Estimated by a model fitted to DFT

CdSiAs2(101) (I-42d) on LiH(100) (Fm-3m)
functional: surrogate r²SCAN+rVV10
ideal work of separation (W_sep): 0.26 J/m2

Pt3Ge(101) (I4/mcm) on TaTe2(20-1) (C2/m)
functional: surrogate r²SCAN+rVV10
ideal work of separation (W_sep): 1.15 J/m2

KHoS2(10-14) (R-3m) on CsAu(110) (Pm-3m)
functional: surrogate r²SCAN+rVV10
ideal work of separation (W_sep): 0.53 J/m2

NbIr(101) (P4/mmm) on Sr2Nb5O9(001) (P4/mmm)
functional: surrogate r²SCAN+rVV10
ideal work of separation (W_sep): 2.38 J/m2

Hf5Te4(100) (I4/m) on Cr(111) (Im-3m)
functional: surrogate r²SCAN+rVV10
ideal work of separation (W_sep): 1.8 J/m2

CaPtF6(01-12) (R-3) on Zr3GeO8(101) (I-42m)
functional: surrogate r²SCAN+rVV10
ideal work of separation (W_sep): 0.9 J/m2

ZrRh3(100) (Pm-3m) on KNbO3(010) (Amm2)
functional: surrogate r²SCAN+rVV10
remark: this method failed a lab check: work of separation
ideal work of separation (W_sep): 1.61 J/m2

Hf3AlN(001) (Cmcm) on CaSO4(001) (Cmcm)
functional: surrogate r²SCAN+rVV10
remark: this method failed a lab check: work of separation
ideal work of separation (W_sep): 0.78 J/m2